Estimated by a model fitted to DFT

{"formula": "hafnon (HfSiO4)", "case": "P on Si's site next to Sr on Si's site", "xc": "ML-HSE06", "remark": "shallow levels aren't counted", "ε(+2/+1) − E_V [eV]": 0.8}
{"formula": "HfZrO4", "sg": "Pc", "case": "substitutional Mn on the Zr sublattice next to a Zn atom occupying a Zr site, an ordered alloy", "xc": "ML-predicted HSE06", "remark": "shallow levels aren't counted", "transition level above valence band (0/-1) [eV]": 1.13}